compound & space group & functional & effective mass of electrons in the (001) plane [m₀] \\
\hline
tetragonal K2RbNiCl6 & I4/mmm & ML-r²SCAN+U & 2.41 \\
Ra2NiH5 & I4mm & ML-r2SCAN meta-GGA & 1.13 \\